# Neural-network predictions for materials that may not exist (not calculations)

At the ML-r²SCAN level, Y10In5Ge4B6 (P1) shows a B_0 of 79 GPa.